Values estimated by a neural network for real and hypothetical materials (not first-principles results).

Task: estimate the ML-r²SCAN+rVV10 with HSE06 band edges result for cubic Cu₂O(110) on a cubic NdN(100) substrate, coincidence cell 2 (remark: 4f levels left out).
Answer: valence band offset (Cu₂O relative to NdN) -0.40 eV